These calculated values have been blurred a little, so none is exact

monoclinic HfO2 [P21/c], complex of Ta substituting for Hf and a H interstitial by approximate HSE06 → location of ε(+2/0) above the valence band edge 3.43 eV